Estimates from a network trained on simulations for real and hypothetical materials

Q: What does ML-r2SCAN+rVV10 give for HgMg<sub>2</sub>Te<sub>3</sub> [P-3m1]?
A: The bulk modulus is 49.8 GPa.

Task: estimate the ML-r2SCAN+rVV10 with HSE06 band edges result for the YRh<sub>2</sub>(100)/cubic CdS(110) interface (remark: this method failed a lab check).
Answer: electron barrier 0.11 eV

Q: What does ML-r2SCAN meta-GGA give for the Au<sub>13</sub>Ni<sub>8</sub>SiV<sub>2</sub>(001) surface [Cmm2]?
A: The surface energy is 0.96 J/m2.

Task: estimate the ML-r2SCAN meta-GGA result for the (201) surface of PrIr2Si2 [P4/nmm].
Answer: work function 3.93 eV

Task: estimate the ML-r2SCAN+rVV10 result for the Al-terminated 211 MAX-structured Ti<sub>2</sub>AlC(0001)–Rh(111) interface (remark: this method failed a lab check).
Answer: work of separation 4.95 J/m²

Q: What does ML-r2SCAN+rVV10 give for amorphous Al65Si35 oxynitride with 40% N (remark: a learned potential made the glass)?
A: The formation energy is -2.31 eV/atom.

Task: estimate the ML-r2SCAN+rVV10 with HSE06 band edges result for Sn(100) on Li3PO4(010) (lithiophosphate structure).
Answer: electron barrier 4.56 eV

Q: What does ML-r2SCAN+rVV10 with HSE06 band edges give for P-3m1 SnS2(0001) on C2/m Ga2O3(100)?
A: The valence offset (film less substrate) is 0.65 eV.

Task: estimate the ML-r2SCAN meta-GGA result for the GaSb(100)–Zr<sub>2</sub>Ni interface.
Answer: interface energy -0.12 J/m²

Q: What does ML-r2SCAN meta-GGA give for C<sub>10</sub>CrZn<sub>12</sub>Zr<sub>12</sub> [P-4m2]?
A: The formation energy is -0.57 eV/atom.

Task: estimate the ML-r2SCAN+rVV10 result for Br<sub>15</sub>CdClCs<sub>2</sub>In<sub>3</sub>Na<sub>3</sub> [Immm].
Answer: hole mass 2.56 m_e

Q: What does ML-r2SCAN+U and HSE06 give for TiNb2Sn3Ge4O21 [P2]?
A: The static dielectric constant is 19.8.

Q: What does ML-r2SCAN+rVV10 give for Al<sub>0.59</sub>Si<sub>0.16</sub>B<sub>0.15</sub>Y<sub>0.1</sub>O<sub>x</sub>N<sub>y</sub> glass (N/(N+O) = 0.5) (remark: a learned potential made the glass)?
A: The formation energy is -2.17 eV/atom.

Q: What does ML-HSE06 hybrid DFT give for the (21-34) surface of BiSc3O6 [R-3] (from the bulk band edges)?
A: The ionization potential is 5.15 eV.

Task: estimate the ML-DD-RSH-CAM result for Pm at the Zn position (PmZn) in Mg<sub>2</sub>S<sub>2</sub>SeZn [Cmc2<sub>1</sub>] (remark: further charges may be stable; 4f levels left out).
Answer: transition level above valence band (+1/0) 4.24 eV

Q: What does ML-r2SCAN meta-GGA give for the (10-10) surface of Ir2B3 [P63/mmc]?
A: The surface energy is 1.75 J/m2.

Q: What does ML-r2SCAN meta-GGA give for LaNaSb<sub>9</sub>Se<sub>20</sub>Y<sub>3</sub> [R-3m]?
A: The bulk modulus is 27.6 GPa.

Q: What does ML-r2SCAN with HSE06's shift give for amorphous Hf45Zr32Al23 oxide (remark: a learned potential made the glass; this method failed a lab check)?
A: The predicted Tauc gap is 5.34 eV.

Q: What does ML-r2SCAN meta-GGA give for a neutral Hf monovacancy (VHf) in Co<sub>3</sub>Hf<sub>2</sub>S<sub>2</sub> [R-3m] (Hf-rich)?
A: The formation energy is 3.98 eV.

Task: estimate the ML-r2SCAN meta-GGA result for N<sub>6</sub>Pb<sub>2</sub>Sc<sub>7</sub> [P-6m2].
Answer: mean linear thermal expansion at 300 K 9.2 ppm/K

Q: What does ML-r2SCAN+rVV10 give for a neutral Rb monovacancy (VRb) in CdRb<sub>2</sub>SnTe<sub>4</sub> [I-42m] (Rb-rich)?
A: The formation energy is 3.30 eV.

Task: estimate the ML-HSE06 hybrid DFT result for F on O's site in Ta9AsO25 [I-4] (remark: further charges may be stable).
Answer: transition level above valence band (+1/0) 3.89 eV

Task: estimate the ML-r2SCAN+rVV10 result for Mn as a dilute alloying solute in Bi-II.
Answer: heat of solution from its element 0.73 eV

Q: What does an ML model of a dielectric-dependent hybrid+SOC give for a PbTiO<sub>3</sub>/CaTiO<sub>3</sub> heterostructure, coherently strained to (001)-oriented LaAlO<sub>3</sub> (remark: this method failed a lab check)?
A: The hole barrier from the first layer into the second is 1.38 eV.

Task: estimate the ML-r2SCAN meta-GGA result for La<sub>2</sub>Nb<sub>3</sub>O<sub>12</sub>Sc [C2/c].
Answer: electronic permittivity 4.44

Q: What does ML-HSE06 hybrid DFT give for Al<sub>4</sub>CuO<sub>10</sub>Y<sub>2</sub> [P2<sub>1</sub>/c]?
A: The predicted band gap is 3.75 eV.

Q: What does ML-r2SCAN+rVV10 give for P<sub>10</sub>Se<sub>76</sub>Sr<sub>9</sub>Zn<sub>5</sub> glass (remark: a learned potential made the glass)?
A: The density is 4.28 g/cm³.

Q: What does ML-HSE06+SOC give for an Al<sub>0.0625</sub>Ga<sub>0.9375</sub>As<sub>0.25</sub>P<sub>0.75</sub>/In<sub>0.375</sub>Ga<sub>0.625</sub>As<sub>0.75</sub>P<sub>0.25</sub> heterostructure, coherently strained to (001)-oriented Al<sub>0.1875</sub>Ga<sub>0.8125</sub>P (remark: this method failed a lab check)?
A: The hole barrier from the first layer into the second is -0.56 eV.

Q: What does ML-r2SCAN meta-GGA give for the Al<sub>2</sub>BeGeN<sub>4</sub>(10-2) surface [P2<sub>1</sub>/c]?
A: The ionization potential is 5.53 eV.

Task: estimate the ML-r2SCAN, quasi-harmonic to first order result for YTiAu6 [Pmm2].
Answer: mean linear thermal expansion at 300 K by r2SCAN 14.9 10⁻⁶/K

Q: What does ML-r2SCAN meta-GGA give for the ordered Ca<sub>0.75</sub>Sr<sub>0.25</sub>O(130) surface [Cmmm] (from the bulk band edges)?
A: The ionization potential is 4.13 eV.

Q: What does ML-r2SCAN+rVV10 with HSE06 band edges give for the rock-salt NbN(100)/MgI<sub>2</sub>(0001) interface (remark: this method failed a lab check)?
A: The electron barrier is 0.24 eV.